Formula  Theory  Remark  Density ρ [g/cm3]
non-crystalline Ge-doped SiO2 (12 cation % Ge)  ML-r2SCAN+rVV10  a learned potential made the glass  2.40